Estimated by a model fitted to DFT

[ML-HSE06] Al1 As1, vacancy–K defect pair (Vac_{As}–K_{i}): binding energy (positive if they attract) (v_As(+1) + K_i(+1) → v_As–K_i(+2)) = 0.34 eV
[ML-HSE06] wurtzite ZnO, complex of sulfur incorporated on the oxygen sublattice and potassium incorporated on the zinc sublattice: binding energy (positive if they attract) (between neutral defects) = 0.56 eV
[ML-predicted HSE06] α-quartz SiO2 (P3221), Ba on Si's site next to N on O's site: binding energy (positive if they attract) (Ba_Si(0) + N_O(0) → Ba_Si–N_O(0)) = 2.79 eV
[ML-estimated HSE06] beta-Si3N4, Ga–Hf defect pair (Ga_{Si}–Hf_{Si}): binding energy (positive if they attract) (Ga_Si(-1) + Hf_Si(0) → Ga_Si–Hf_Si(-1)) = -0.03 eV